Machine-learning estimates, not calculations

Q: What does estimated DFT-HSE06 give for a defect pair of substitutional Na on the Hf site and substitutional Ta on the Hf site in monoclinic HfO₂?
A: The binding energy (positive if they attract) (Na_Hf(-3) + Ta_Hf(+1) → Na_Hf–Ta_Hf(-2)) is 0.92 eV.

Q: What does ML-predicted DFT-HSE06 give for F on N's site next to Hf on Ga's site in wurtzite GaN [P63mc]?
A: The binding energy (positive if they attract) (F_N(0) + Hf_Ga(+1) → F_N–Hf_Ga(+1)) is 0.52 eV.